Surrogate-model predictions

HfRu (110) covered by ZrIr₃ (110) by surrogate r2SCAN+rVV10 => work of separation W_sep 5.16 J m⁻²